{"formula": "MgCo4O8", "sg": "R-3m", "xc": "ML-r²SCAN+U", "hole effective mass [mₑ]": 3.6}
{"formula": "lithium cobalt vanadium oxide LiCoVO4", "sg": "P-1, triclinic", "xc": "ML-r²SCAN+U", "hole effective mass [mₑ]": 6.6}
{"formula": "CdBeO2", "sg": "I-42d", "xc": "ML-r²SCAN", "hole effective mass [mₑ]": 1.79}
{"formula": "magnesium cobalt aluminum oxide Mg14CoAlO16", "sg": "Pmmm, orthorhombic", "xc": "ML-r²SCAN+U", "hole effective mass [mₑ]": 7.8}